Within ML-HSE06 on a learned potential's paths, Ga migration by the vacancy mechanism in Ga4SbAs3 (P-43m) (charge: 3, path: the easiest) is found to have a migration energy of 1.69 eV.
Within ML-r²SCAN+rVV10 on a learned potential's paths, O migration by the interstitial mechanism in Bi2RuO5 (Immm) (charge: 2, path: the easiest) is found to have a migration energy of 1.06 eV.
Migration of the O vacancy in cubic Mg2ZnGa6O12 (Fd-3m, No. 227) (ion charge: -2, path: the easiest) was studied in ML-r²SCAN on a learned potential's paths, where its migration energy equals 1.24 eV.
Within ML-r²SCAN+rVV10 on a learned potential's paths, Ga migration by the interstitial mechanism in Mn9Ga8S20 (P3m1) (charge: 2, path: the easiest) is found to have a migration energy of 0.73 eV.